# ML estimates for possibly hypothetical materials

Task: estimate the ML-r²SCAN result for monoclinic Bi$_2$Mg$_3$La$_2$Ca$_6$S$_{15}$ (C2/m) (remark: without LO-TO splitting).
Answer: highest Γ-point phonon frequency 332 cm⁻¹